Machine-learning estimates, not calculations

| Compound | Space group | Case | Theory | Remark | Result |
|---|---|---|---|---|---|
| monoclinic ZrO2 | P21/c | interstitial Li next to an O interstitial | ML-predicted HSE06 | shallow levels aren't counted | transition level above valence band (+2/+1) 0.71 eV |
| bixbyite In2O3 | - | Na on In's site next to Ta on In's site | ML-HSE06 | shallow levels aren't counted | ε(+1/0) referenced to the valence band edge 0.45 eV |
| α-quartz SiO2 | - | P_Si-Fe_i pair | ML-HSE06 | shallow levels aren't counted | transition level above valence band (0/-1) 5.8 eV |
| wurtzite GaN | - | tin replacing a gallium atom next to substitutional titanium on the gallium sublattice | ML-HSE06 | shallow levels aren't counted | location of ε(+2/+1) above the valence band edge 2.39 eV |